Estimates for ideal, clean interfaces

* cubic ScPd3(110)/tetragonal Hf3Si2(100): ML-r2SCAN+rVV10 work of separation 4.5 J/m^2